ML-DFT-r2SCAN gives rhombohedral Sr₃NpO₆ (space group R3̄) a bulk modulus of 96 GPa.
ML-DFT-HSE06 gives monoclinic MnGa₂NiO₆ (space group C2/c) an electronic permittivity of 4.69.
ML-DFT-HSE06 gives monoclinic CrPSe₂S₂ (space group C2/m) a predicted band gap of 1.75 eV.
ML-DFT-PBEsol predicts that HfPtCu (space group Pnma) has a shear modulus of 56 GPa.
ML-DFT-r2SCAN gives rhombohedral BaMgAg₄Sn₂ (space group R3̄m) a predicted band gap of 0.00 eV.
ML-r2SCAN+rVV10 gives a two-layer Bi₂S₃ slab (remark: this method failed a lab check) a work of separation of 0.271 J/m².
ML-DFT-r2SCAN predicts that RhO2 on Si(111) has an interface energy of -6.57 J/m².
ML-DFT-r2SCAN gives a dilute Ti solute in Ta (space group Im-3m) a heat of solution from its element of 0.30 eV.
ML-DFT-r2SCAN gives the Y_Au + Au_Y antisite pair in tetragonal Y₃Co₂Au (space group P4/mmm) (charge: 0) an energy to exchange two nearby atoms of 2.68 eV.
ML-DFT-r2SCAN gives a neutral Sr vacancy defect in tetragonal Sr₄Zr₃TiO₁₂ (space group I4mm) (Sr-rich) a formation energy of 9.05 eV.
ML-DFT-r2SCAN gives rhombohedral PdPt₂Ag (space group R3̄m) a formation energy of -0.04 eV per atom.
ML-DFT-HSE06 predicts that trigonal AgNiInF₆ (space group P3̄1c) has a predicted band gap of 3.58 eV.
ML-r2SCAN+rVV10 gives amorphous silicon calcium oxynitride (Ca/(Si+Ca) = 0.11, N/(N+O) = 0.39) (remark: a learned potential made the glass) a density of 2.68 g/cm³.
ML-r2SCAN+rVV10 predicts that YCu₅(0001)/chromium dioxide (101) (remark: this method failed a lab check) has a work of separation of 3.68 J/m².
ML-r2SCAN+rVV10 predicts that a (100)-oriented surface of orthorhombic CaHo₂S₄ (space group Pnma) (remark: 4f levels left out) has an ionization potential of 5.49 eV.
ML-r2SCAN+rVV10 gives hexagonal Sr₂CuAuSb₂ (space group P6̄m2) a predicted band gap of 0.00 eV.
ML-r2SCAN+rVV10 predicts that cubic Cs₆MgBr₈ (space group Fm3̄m) has a predicted band gap of 4.43 eV.
ML-DFT-r2SCAN gives tetragonal Tb₂Au₃Si (space group I4/m) (remark: 4f levels left out) a predicted band gap of 0.00 eV.
ML-r2SCAN+rVV10 gives the single-layer zirconium trisulfide/zirconium nitride (100) interface a unrelaxed work of separation of 2.98 J/m².
ML-r2SCAN+rVV10, quasi-harmonic to first order gives cubic Al₃B (space group Pm3̄m) a mean linear thermal expansion at 300 K by r2SCAN of 16.3 10⁻⁶/K.
ML-r2SCAN with HSE06 band edges gives the interface between Rh₂Ge and silicon(111), with interfacial Er (remark: this method failed a lab check; 4f levels left out) an electron barrier of 0.53 eV.
ML-DFT-r2SCAN predicts that MgZnIn2F6 (space group Fm-3m) has a hole mass of 1.57 m_e.
ML-DFT-r2SCAN gives a neutral O vacancy defect in rhombohedral ZnPbO₃ (space group R3c) (O-rich) a formation energy of 1.64 eV.
ML-DFT-PBEsol predicts that tetragonal MgZr₂Co₃ (space group P4/mmm) has a shear modulus of 60 GPa.
ML-DFT-r2SCAN predicts that the (201) surface of GaF3 (space group P4/nmm) has a surface energy of 0.69 J/m².
ML-r2SCAN+rVV10 predicts that a-Ti₀.₄₅Ge₀.₂₆Si₀.₂₉ (remark: a learned potential made the glass) has a Young's modulus of 131 GPa.
ML-r2SCAN+rVV10 gives a (221̄)-oriented surface of monoclinic GaS₂ (space group Cc) (from the bulk band edges) an ionization potential of 5.95 eV.
ML-DFT-HSE06 predicts that a Pm-for-Mo substitution in orthorhombic Gd₂Hg₃MoO₉ (space group Cmcm) (remark: further charges may be stable; 4f levels left out) has a transition level above valence band (+1/0) of 0.47 eV.
ML-r2SCAN+rVV10 predicts that tetragonal Ra₉Hg₂Se₉ (space group I4/mmm) (remark: without LO-TO splitting) has a highest zone-center phonon frequency of 145 cm⁻¹.
ML-r2SCAN+rVV10 gives tetragonal BaLiPoF (space group P4/nmm) a hole mass of 0.70 m_e.
ML-DFT-r2SCAN gives a film of Cd₃Hf on a-HfO₂, interfacial oxygen 2 nm⁻² (remark: a learned potential made the glass; this method failed a lab check) an effective work function of 3.78 eV.
ML-r2SCAN with HSE06's shift predicts that a-B₀.₄Si₀.₃₈Zn₀.₂₂O₁.₅₈ (remark: a learned potential made the glass; this method failed a lab check) has a predicted Tauc gap of 5.38 eV.